compound, space group, method, result
tetragonal Hf2Co2In, No. 127, ML-r²SCAN, predicted Eg 0.00 eV
Ca4Ga6WO16, I-4, ML-HSE06, optical dielectric constant 2.96